## SnVO4 (I41md)
ML-r2SCAN+U results
electron mass (in the ab plane): 4.2 m_e

## tetragonal RbNaGeBr$_4$ (I4mm)
ML-r2SCAN+rVV10 results
electron mass (in the ab plane): 0.169 m_e

## rhombohedral CaMn$_8$Cd$_3$O$_{12}$ (calcium manganese cadmium oxide) (R3m)
ML-r2SCAN+U results
electron mass (in the ab plane): 0.30 m_e

## Zn2CuO2Cl2 (R-3m)
ML-r2SCAN+rVV10 results
electron mass (in the ab plane): 4.1 m_e

## rhombohedral Ti$_4$Sn(AsO$_4$)$_6$ (R-3)
ML-DFT (r2SCAN) results
electron mass (in the ab plane): 11.3 m_e

## hexagonal Ba$_3$LuRu$_2$O$_9$ (barium lutetium ruthenium oxide) (P6$_3$/m)
ML-DFT (r2SCAN) results
electron mass (in the ab plane): 8.4 m_e

## hexagonal Dy$_3$NiGaSe$_7$ (dysprosium nickel gallium selenide) (P6$_3$)
ML-DFT (r2SCAN) results
electron mass (in the ab plane): 7.1 m_e

## trigonal YMgCuAs$_2$ (yttrium magnesium copper arsenide) (P3m1)
ML-DFT (r2SCAN) results
electron mass (in the ab plane): 0.44 m_e

## CsRb2O(OH) (I4mm)
ML-DFT (r2SCAN) results
electron mass (in the ab plane): 0.43 m_e

## ErO9Ru2Sr3 (P6_3/mmc)
ML-DFT (r2SCAN) results
electron mass (in the ab plane): 5.7 m_e

## Ca3B2O6 (I4/mmm)
ML-DFT (r2SCAN) results
electron mass (in the ab plane): 0.69 m_e

## Ca2TeSe (R-3m)
ML-r2SCAN+rVV10 results
electron mass (in the ab plane): 0.38 m_e

## rhombohedral NaLaTe$_2$ (sodium lanthanum telluride) (R-3m)
ML-r2SCAN+rVV10 results
electron mass (in the ab plane): 0.47 m_e

## BaMo(SbO4)2 (P-3)
ML-r2SCAN+U results
electron mass (in the ab plane): 4.4 m_e

## tetragonal SrIn$_2$Se$_4$ (strontium indium selenide) (I422)
ML-r2SCAN+rVV10 results
electron mass (in the ab plane): 0.34 m_e

## trigonal RbCdYBr$_6$ (rubidium cadmium yttrium bromide) (P312)
ML-r2SCAN+rVV10 results
electron mass (in the ab plane): 0.57 m_e